At the ML-r2SCAN+rVV10, from the Fermi surface level, orthorhombic Sn3In2Ba3 [Cmcm] shows a mean plasma frequency of 1.37 eV.
According to ML-r²SCAN, SWNb6 [P-6m2] has a plasma frequency of 4.00 eV.